Properties predicted by machine learning for materials that may not exist (not calculations)

| Crystal | Method | Remark | Formation energy [eV/atom] |
|---|---|---|---|
| glassy S-Zn-Hf (37 at.% Zn and 17 at.% Hf, balance S) | ML-r2SCAN+rVV10 | a learned potential made the glass | -1.0 |
| glassy LaSiHfON (20.8 at.% La, 13.8 at.% Si, 7.1 at.% Hf, 29.2 at.% O and 29.2 at.% N) | ML-r2SCAN+rVV10 | a learned potential made the glass | -2.5 |
| amorphous Ca62N38 | ML-DFT (r2SCAN) | a learned potential made the glass | -0.8 |
| amorphous Sc77Ca17B6 oxide | ML-r2SCAN+rVV10 | a learned potential made the glass | -3.6 |